Approximate values from a learned model for materials that may not exist.

When AgF6KNi [F-43m, cubic] is calculated with ML-r²SCAN+U, the G-modulus is 29.9 GPa.